# Output of a DFT surrogate for possibly hypothetical materials (not simulated directly)

Mg_{Ga} in AlGa3N4 (Cm, #8) was studied in an ML model of the study of a defect (r2SCAN, against HSE06's band edges) (remark: further charges may be stable), where its mid-gap defect formation energy in the most favourable chemical-potential limit equals 0.70 eV.

Br_{i} in Cu2HgS2SiTe2 (C2, #5) was studied in an ML model of the study of a defect (r2SCAN, against HSE06's band edges) (remark: further charges may be stable), where its mid-gap defect formation energy in the most favourable chemical-potential limit equals 2.80 eV.

Within ML-r2SCAN+rVV10 with HSE06 band edges, Li_{Hg} in HgMgSe2 (Pmn2_1, #31) (at the chemical potential limit most favorable to the defect) (remark: further charges may be stable) is found to have a formation energy with the Fermi level at midgap of 0.27 eV.

Within ML-r2SCAN with HSE06 band edges, Sc on Na's site in NaScO2 (R-3m) (in the growth that favours it most) (remark: further charges may be stable) is found to have a formation energy with the Fermi level at midgap of -1.55 eV.

Within ML-r2SCAN+rVV10 with HSE06 band edges, Al_{Be} in BeCd3Se4 (P-43m, #215) (at the chemical potential limit most favorable to the defect) (remark: further charges may be stable) is found to have a formation energy with the Fermi level at midgap of -0.70 eV.

Within an ML model of the study of a defect (r2SCAN+rVV10, against HSE06's band edges), H_{i} in β-Al2Ca3N4 (remark: further charges may be stable) is found to have a mid-gap defect formation energy in the most favourable chemical-potential limit of 1.08 eV.

Interstitial H in IrF3 (R-3c) (in the growth that favours it most) was studied in ML-r2SCAN with HSE06 band edges (remark: further charges may be stable), where its formation energy with the Fermi level at midgap equals 2.26 eV.

Within an ML model of the study of a defect (r2SCAN, against HSE06's band edges), N_{i} in BaCaSi (Pnma, #62) (remark: further charges may be stable) is found to have a mid-gap defect formation energy in the most favourable chemical-potential limit of 0.99 eV.

Within ML-r2SCAN with HSE06 band edges, Cl on O's site in CaSiO3 (C2/c) (in the growth that favours it most) (remark: further charges may be stable) is found to have a formation energy with the Fermi level at midgap of 1.49 eV.

Within an ML model of the study of a defect (r2SCAN, against HSE06's band edges), F_{i} in BeGeN2 (Pna2_1, #33) (remark: further charges may be stable) is found to have a mid-gap defect formation energy in the most favourable chemical-potential limit of 5.92 eV.

Within ML-r2SCAN with HSE06 band edges, Sn_{As} in sperrylite (platinum diarsenide) (at the chemical potential limit most favorable to the defect) (remark: further charges may be stable) is found to have a formation energy with the Fermi level at midgap of 0.69 eV.

C_{N} in Mg4N4Zr (P-1, #2) (at the chemical potential limit most favorable to the defect) was studied in ML-r2SCAN with HSE06 band edges (remark: further charges may be stable), where its formation energy with the Fermi level at midgap equals 1.86 eV.

Ti_{V} in αII-oxovanadium(V) phosphate (at the chemical potential limit most favorable to the defect) was studied in ML-r2SCAN+rVV10 with HSE06 band edges (remark: further charges may be stable), where its formation energy with the Fermi level at midgap equals 1.42 eV.

Sr_{Ag} in AgNbRb2S4 (Fddd, #70) (at the chemical potential limit most favorable to the defect) was studied in ML-r2SCAN+rVV10 with HSE06 band edges (remark: further charges may be stable), where its formation energy with the Fermi level at midgap equals 2.27 eV.

Within ML-r2SCAN with HSE06 band edges, Li_{Be} in Be2GeP4Sn (I-42m, #121) (at the chemical potential limit most favorable to the defect) (remark: further charges may be stable) is found to have a formation energy with the Fermi level at midgap of 0.90 eV.

V_{H} in CaHInO4Si (C2/c, #15) (at the chemical potential limit most favorable to the defect) was studied in ML-r2SCAN with HSE06 band edges (remark: further charges may be stable), where its formation energy with the Fermi level at midgap equals 0.94 eV.